# Values estimated by a neural network for possibly hypothetical materials (not calculations)

Within ML-r²SCAN+rVV10 with HSE06 band edges, monolayer PtS2 on RuO2(110) (remark: this method failed a lab check) is found to have an electron barrier of 1.32 eV.
Within ML-r²SCAN+rVV10 with HSE06 band edges, ZrS3 monolayer on a PdBi2 electrode (remark: this method failed a lab check) is found to have an electron barrier of 0.06 eV.